Estimated by a model fitted to DFT

| Compound | Functional | Remark | Result |
|---|---|---|---|
| Pm-3m VIr3(110) on Pm-3m ScPt3(100) | ML-r²SCAN+rVV10 | - | separation work 4.99 J/m² |
| P-3m1 CaMg2N2(0001) on P63/mmc MoTe2(0001) | ML-r²SCAN+rVV10 | - | separation work 0.56 J/m² |
| Ru₅Si₃(110)/MgGeP₂(110) | ML-r²SCAN+rVV10 | this method failed a lab check: work of separation | separation work 2.99 J/m² |
| Cu(111)/PdGa(111) | ML-r²SCAN+rVV10 | - | separation work 2.88 J/m² |
| Pm-3m YAg(100) on P-6m2 WC(10-10) | ML-r²SCAN+rVV10 | - | separation work 4.07 J/m² |
| Fe(110) on IrSi(011) (MnP structure) | ML-r²SCAN+rVV10 | this method has passed no lab check, and failed one on pairs that react | ideal work of separation (W_sep) 3.58 J/m² |
| BaF₂(111)/GdNbO₄(010) | ML-r²SCAN+rVV10 | - | separation work 0.76 J/m² |
| PtSn(101̄1)/SnSe(100) (Pnma) | ML-r²SCAN+rVV10 | this method failed a lab check: work of separation | separation work 1.21 J/m² |
| I4/m Nb5Te4(100) on P2/c InNbO4(110) | ML-r²SCAN+rVV10 | this method failed a lab check: work of separation | separation work 0.88 J/m² |
| Fm-3m SnTe(110) on F-43m TbNiSb(110) | ML-r²SCAN+rVV10 | - | separation work 1.5 J/m² |
| Pt₆Si₅(001)/Zn₂SnO₄(101) [spinel (111)] | ML-r²SCAN+rVV10 | this method failed a lab check: work of separation | separation work 2.01 J/m² |
| TiN(001)/SiO₂(111) (α-cristobalite type) | ML-r²SCAN+rVV10 | this method failed a lab check: a work of adhesion's change between two substrates | ideal work of separation (W_sep) 1.52 J/m² |
| PbO(100)/Pb₂O₃(102̄) | ML-r²SCAN+rVV10 | - | separation work 0.43 J/m² |
| P63/mcm Nb5N6(10-12) on Pmmn Cu3Ge(100) | ML-r²SCAN+rVV10 | - | separation work 1.8 J/m² |
| Pmn21 Cu2HgSiSe4(010) on R-3m CdCl2(0001) | ML-r²SCAN+rVV10 | - | separation work 0.23 J/m² |
| Pmc21 AlGaN2(010) [wurtzite (10-10)] on 6H SiC(0001)B | ML-r²SCAN+rVV10 | - | separation work 2.98 J/m² |
| I41/amd Sn(101) on R-3 BiI3(0001) | ML-r²SCAN+rVV10 | this method failed a lab check: work of separation | separation work 0.3 J/m² |
| YPt₃(110)/Nb₃S₄(101̄0) | ML-r²SCAN+rVV10 | - | separation work 2.47 J/m² |
| Er(0001)/Ga(001) | ML-r²SCAN+rVV10 | - | separation work 2.81 J/m² |
| Fm-3m HfN(100) on Fm-3m Yb(111) | ML-r²SCAN+rVV10 | - | separation work 1.69 J/m² |
| Cu₂O(111)/Ba₃V₂O₈(0001) | ML-r²SCAN+rVV10 | - | separation work 0.67 J/m² |
| P63/mmc Pt2Si3(10-10) on P63/mmc Co(10-11) | ML-r²SCAN+rVV10 | - | separation work 3.67 J/m² |
| TaO₂(110)/CoPt(001) | ML-r²SCAN+rVV10 | - | separation work 2.47 J/m² |
| Pm-3m TmAu(111) on Cmcm TiSi2(010) | ML-r²SCAN+rVV10 | - | separation work 2.75 J/m² |